Surrogate-model predictions

## monoclinic ZrO2 in P21/c, C on O's site next to Te on O's site
ML-predicted HSE06 results
remark: shallow levels aren't counted
trap level Et − Ev (+8/+6): 0.83 eV

## wurtzite aluminum nitride, Mg-W pair (Mg_Al–W_Al)
surrogate HSE06 results
remark: shallow levels aren't counted
trap level Et − Ev (+1/0): 2.98 eV

## CuAu-type In0.5Ga0.5As, Sr-vacancy pair (Sr_In–V_In), ordered alloy
ML-estimated HSE06 results
association energy for (Sr_In–V_In)× from Sr_In′ + V_In× + h⁺ (> 0 is attractive): 0.89 eV

## α-alumina, Na-Si pair (Na_Al–Si_Al)
surrogate HSE06 results
association energy for (Na_Al–Si_Al)′′′ from Na_Al′′ + Si_Al′ (> 0 is attractive): -0.21 eV

## β-gallium oxide in No. 12, vacancy-mediated Mn diffusion on the Ga sublattice, charge state +1
ML-predicted HSE06 results
migration barrier: 2.65 eV

## 2H-WSe2 in P63/mmc, vacancy of Se next to interstitial Fe
estimated HSE06 results
remark: shallow levels aren't counted
trap level Et − Ev (+2/+1): 0.08 eV

## wurtzite beryllium oxide in No. 186, Sb-H pair (Sb_Be–H_i)
estimated HSE06 results
remark: shallow levels aren't counted
trap level Et − Ev (0/-2): 7.55 eV

## wurtzite gallium nitride, Cl-Zn pair (Cl_N–Zn_Ga)
estimated HSE06 results
association energy for neutral defects (> 0 is attractive): 4.11 eV

## HfZrO4 in Pc, As on Hf's site next to Zn on Hf's site, an ordered alloy
estimated HSE06 results
association energy for (As_Hf–Zn_Hf)•• from As_Hf• + Zn_Hf• (> 0 is attractive): 0.52 eV

## InGaZnO4 (IGZO) in No. 10, Li-H pair (Li_Ga–H_i), ordered alloy
surrogate HSE06 results
association energy for Fermi energy at the conduction band edge (> 0 is attractive): 1.52 eV

## α-quartz germanium dioxide in No. 152, Y-Zn pair (Y_Ge–Zn_Ge)
surrogate HSE06 results
association energy for neutral defects (> 0 is attractive): 1.75 eV

## cuprite cuprous oxide, N-vacancy pair (N_O–V_Cu)
ML-estimated HSE06 results
association energy for (N_O–V_Cu)× from N_O× + V_Cu× (> 0 is attractive): 1 eV